Calculated results with some random noise added

Task: estimate the approximate HSE06 result for S replacing O complexed with Ga replacing Si in α-quartz silica.
Answer: pairing energy for (Ga_Si–S_O)[-1] formed from Ga_Si[-1] + S_O[0] (positive if bound) 0.91 eV

Q: What does approximate r²SCAN give for H migration by the interstitial mechanism in C in Fd-3m (diamond-cubic, charge -1)?
A: The migration barrier in all three dimensions is 2.51 eV.

Task: estimate the approximate HSE06 result for Si replacing Hf complexed with Al replacing Hf in monoclinic hafnium oxide in P2_1/c, monoclinic (remark: the host may rearrange around Al_Hf–Si_Hf(+2); the host may rearrange around Al_Hf(+1)).
Answer: pairing energy for (Al_Hf–Si_Hf)[+2] formed from Al_Hf[+1] + Si_Hf[+1] (positive if bound) 0.73 eV

Task: estimate the approximate HSE06 result for C on O's site next to Mg on Al's site in α-Al2O3 in R-3c.
Answer: E_CBM - E(0/-1) 4.22 eV

Q: What does approximate HSE06 give for N on B's site next to interstitial H in h-BN in P63/mmc (remark: some electrons of N_B–H_i(-3) may be the host's own; N_B–H_i(-3) may not be converged)?
A: The E(-2/-3) - E_VBM is 5.18 eV.

Task: estimate the approximate HSE06 result for interstitial Cu diffusion in bixbyite indium oxide in Ia-3, cubic (1+ charge state).
Answer: migration barrier in all three dimensions 0.39 eV

Q: What does approximate HSE06 give for interstitial N diffusion in bulk 2H-tungsten diselenide in P6_3/mmc, hexagonal (1- charge state)?
A: The migration energy in the (0 0 1) plane is 2.85 eV.

Task: estimate the approximate r²SCAN result for diffusion of Sn-site Hf via Sn vacancies in rutile tin dioxide in P4_2/mnm, tetragonal (4- charge state) (remark: r2SCAN's barrier changed by -0.36 eV from the smaller supercell to the larger, so it may not be converged in the cell's size).
Answer: ΔE_m ([0 0 1] direction) 3.88 eV